Learned estimates of DFT results for possibly hypothetical materials

At the ML-r²SCAN level, a (101)-oriented HfNd₂S₅ surface [Pnma] (remark: 4f levels left out) shows an ionization potential (IP) of 5.41 eV.
According to ML-r²SCAN, a (201)-oriented B₂CO₇Sr₂ surface [P4̄2₁m] has an ionization potential (IP) of 5.71 eV.
According to ML-r2SCAN+U, a (001)-oriented Li₂NpO₄ surface [Pnma] has an ionization potential (IP) of 5.58 eV.
According to ML-r²SCAN, the (0001) surface of Cu2InAlO4 [P-3m1] has an ionization potential (IP) of 4.64 eV.
According to ML-r²SCAN, a (331̄)-oriented Be₂N₃Sb surface [Cc] has an ionization potential (IP) of 5.60 eV.
At the ML-r²SCAN level, a (0001)-oriented ClO₆RbSn surface [P6₃22] shows an ionization potential (IP) of 5.04 eV.
At the ML-r²SCAN level, a (110)-oriented ordered FrI₀.₂₅Cl₀.₇₅ surface [Pm3̄m] shows an ionization potential (IP) of 5.22 eV.
At the ML-r²SCAN level, a (011)-oriented AgCdFTe surface [Pmma] shows an ionization potential (IP) of 5.39 eV.
At the ML-r²SCAN level, the (110) surface of Cs2Se [Fm-3m] shows an ionization potential (IP) of 3.09 eV.
According to ML-r²SCAN, the (010) surface of CdIn2GeAs4 [Cc] has an ionization potential (IP) of 5.12 eV.
At the ML-r2SCAN+rVV10 level, a (12̄0)-oriented ReTcTe₄ surface [P1̄] shows an ionization potential (IP) of 4.78 eV.
According to ML-r2SCAN+rVV10, a (100)-oriented PoRbS₃ surface [P1̄] has an ionization potential (IP) of 4.94 eV.
At the ML-r2SCAN+rVV10 level, a (100)-oriented Cd₂GeSTe₂ surface [Cmc2₁] shows an ionization potential (IP) of 5.30 eV.
According to ML-GGA-PBEsol, the (110) surface of Y2Th3N6 [C2/m] has an ionization potential (IP) of 3.23 eV.
According to ML-r²SCAN, the (100) surface of lanthanum orthoantimonate (LaSbO₄) [P2₁/c] has an ionization potential (IP) of 5.95 eV.
According to ML-r2SCAN+rVV10, the (10-1) surface of Ag3LuY2Te6 [C2/m] has an ionization potential (IP) of 5.05 eV.
At the ML-r²SCAN level, the (010) surface of aluminum orthotantalate (AlTaO₄) [Cmmm] shows an ionization potential (IP) of 7.46 eV.
According to ML-r²SCAN, a (011̄)-oriented BiHf₁₅O₃₂ surface [P1] has an ionization potential (IP) of 6.04 eV.
According to ML-r²SCAN, a (101̄1)-oriented Sb₂Se₂Te surface [R3̄m] has an ionization potential (IP) of 5.18 eV.
At the ML-r²SCAN level, a (101̄1)-oriented Nb₂O₈Ra₃ surface [R3̄m] shows an ionization potential (IP) of 4.72 eV.
At the ML-r²SCAN level, a (010)-oriented B₆Na₃Nb₂O₁₈Ta surface [Pc] shows an ionization potential (IP) of 6.72 eV.
According to ML-r2SCAN+rVV10, the (10-14) surface of RbIrS2 [R-3m] has an ionization potential (IP) of 3.40 eV.
At the ML-r²SCAN level, a (010)-oriented GdI₄Na surface [P2/c] shows an ionization potential (IP) of 6.75 eV.
At the ML-r2SCAN+rVV10 level, the (11-1) surface of Ba2Hg(BO3)2 [C2/c] shows an ionization potential (IP) of 4.97 eV.
According to ML-r²SCAN, the (001) surface of yttrium sesquioxide (Y₂O₃) [C2/m] has an ionization potential (IP) of 6.29 eV.
According to ML-r²SCAN, a (010)-oriented BBe₂CuS₄ surface [Pmn2₁] has an ionization potential (IP) of 5.81 eV.
According to ML-r2SCAN+rVV10, the (100) surface of sodium indate (NaInO₂) [Pca2₁] has an ionization potential (IP) of 5.14 eV.
According to ML-r2SCAN+rVV10, a (010)-oriented OSeSi surface [Cc] has an ionization potential (IP) of 6.31 eV.
At the ML-r²SCAN level, a (010)-oriented Lu₃O₇Ta surface [C222₁] shows an ionization potential (IP) of 6.22 eV.
At the ML-r²SCAN level, the (110) surface of K3WN3 [Cmcm] shows an ionization potential (IP) of 2.09 eV.
At the ML-r²SCAN level, a (001)-oriented K₃NaO₇V₂ surface [C2/m] shows an ionization potential (IP) of 5.75 eV.
At the ML-r2SCAN+rVV10 level, the (100) surface of lithium metathiogermanate (Li₂GeS₃) [Cmc2₁] shows an ionization potential (IP) of 6.25 eV.